About these data: all values are estimated by a machine-learned model of the named method and are neither calculated nor measured. Some random noise has been added.

Within ML-estimated r2SCAN, the impurity-modified work of separation for an interface holding 1.50 ML of S between Na(110) and fluorite-type SrF2(111) (remark: not checked against measurements) comes to about 0.3 J/m2.
The impurity-modified work of separation that ML-estimated r2SCAN assigns to a film of Mo(110) on orthorhombic perovskite-type LaScO3(100) with an amount of N equivalent to 0.17 ML at the interface (remark: not checked against measurements) is 1.5 J/m².
The ML-estimated r2SCAN+rVV10 result for the work of separation after relaxation of Cu(001) deposited over Mn at an areal density of 2.1 nm^-2 on TaN(001) (rock salt structure) (remark: this method has passed no lab check, and failed one on pairs that react) is 3.48 J/m².
Here the relaxed work of adhesion for Pd(111) in contact with rutile-type RuO2(100) across an interface containing 4.3e14 F atoms per square centimetre (remark: not checked against measurements) is given by ML-estimated r2SCAN as 1.3 J/m2.
